Estimates, from a fitted model

Cs₀.₉₅Rb₀.₀₅Cl has an ML-estimated band gap energy that is 8.11 electron volts. HgZn₂.₉₇Nd₀.₀₃Se₄ (space group #31) has an ML-estimated band gap energy that is 1.63 electron volts. Mo₃KF₁₉ has an ML-estimated band gap energy that is 4.48 electron volts. PtK₂I₄ has an ML-estimated band gap energy that is 1.18 electron volts. Na₂SeS₃ (space group #14) has an ML-estimated band gap energy that is 2.26 electron volts. K₆Ta₂.₁Nb₁.₉S₂₅ has an ML-estimated band gap energy that is 2.02 electron volts. Au₄Ag₂Se₃ has an ML-estimated band gap energy that is 2.96 electron volts. ZnV₃Se₂Cl₄ has an ML-estimated band gap energy that is 2.66 electron volts. Zn₃Cs₂Te₄ has an ML-estimated band gap energy that is 2.13 electron volts. Tl₂Cu₂Sn₀.₂₅Ge₀.₇₅S₄ has an ML-estimated band gap energy that is 1.49 electron volts. AgLaSrSe₃ has an ML-estimated band gap energy that is 2.04 electron volts. V₂ErLaO₈ has an ML-estimated band gap energy that is 3.49 electron volts. Cl₃KTe has an ML-estimated band gap energy that is 2.40 electron volts. Cu₃Cr₂RbSe₅ has an ML-estimated band gap energy that is 0.64 electron volts. Mo₀.₂₁Hf₀.₇₉S₂ has an ML-estimated band gap energy that is 1.29 electron volts. SSb₂ has an ML-estimated band gap energy that is 0.69 electron volts.